ML-r2SCAN+rVV10 with HSE06 band edges gives Zn (0001) on top of WO3 (−101) (monoclinic tungsten trioxide structure) an n-type Schottky barrier height of 0.11 eV.
ML-r2SCAN+rVV10 gives a two-layer PbAs2S4 slab (remark: this method failed a lab check) a work of separation W_sep of 0.296 J/m2.
ML-r2SCAN meta-GGA gives Ti3Ga on top of AlN (0001) an areal energy density of the interface of 1.03 J/m2.
ML-r2SCAN with hybrid band edges gives the a-Zr0.6Zn0.4O1.6/monolayer MoTe2 heterojunction (remark: a learned potential made the glass; this method failed a lab check) a conduction-edge offset (Zr0.6Zn0.4O1.6 relative to MoTe2) of 1.55 eV.
ML-r2SCAN meta-GGA predicts that the (01-11) surface of Fe5Ge in P-3m1 has a vacuum work function of 4.02 eV.
ML-HSE06 hybrid DFT predicts that CuCdOHI2 in P-3m1, no. 164 has an estimated electronic band gap of 1.86 eV.
ML-r2SCAN+rVV10 predicts that Fm-3m HfN(100) on R-3m YOF(0001) (remark: this method failed a lab check) has a W_sep of 0.71 J/m2.
ML-r2SCAN+rVV10 with HSE06 band edges predicts that Se vacancy in CuAlBaSe4 in I-4 (in the growth that favours it most) (remark: further charges may be stable) has a formation energy with the Fermi level at midgap of 0.84 eV.
ML-r2SCAN, quasi-harmonic to first order gives manganese selenide in P213, no. 198 an average linear CTE at 300 K (r2SCAN) of 6.6 ppm/K.
ML-r2SCAN meta-GGA gives a-HfO2 covered by crystalline Zr3Al (remark: a learned potential made the glass; this method failed a lab check) an effective work function of 3.56 eV.
ML-r2SCAN+rVV10 gives H23C16SN3O3 in P1, no. 1 (remark: without LO-TO splitting) a highest phonon wavenumber at q = 0 (without LO–TO splitting) of 3359 cm^-1.
ML-r2SCAN meta-GGA predicts that Al4Mn3Ni in Im-3m, no. 229 has a shear modulus of 73 GPa.
ML-r2SCAN+rVV10 predicts that Zr3SrRb2S8 in R3m, no. 160 has a m_h* of 1.07 m_0.
ML-HSE06 hybrid DFT predicts that Se2S in C2 has an estimated electronic band gap of 2.02 eV.
ML-r2SCAN meta-GGA gives a-HfO2 covered by Sc3Rh (remark: a learned potential made the glass) a work of adhesion W_ad for rigid separation of 3.73 J/m2.
ML-RPBE gives the (102) stannite SnCdCu2Te4 surface a RPBE E_ad(NH) of 1.19 eV.